Sc3Ac2Bi3(10-12) surface [#193]
functional: ML-r2SCAN+rVV10
surface energy: 0.92 J/m²